Estimated by a model fitted to DFT

According to ML-predicted r²SCAN+rVV10, Cu (001) deposited on anti-CdI2-type Ta₂C (011̄2) (remark: this method has passed no lab check, and failed one on pairs that react) has a work of interfacial separation per unit area of 3.5 J/m^2.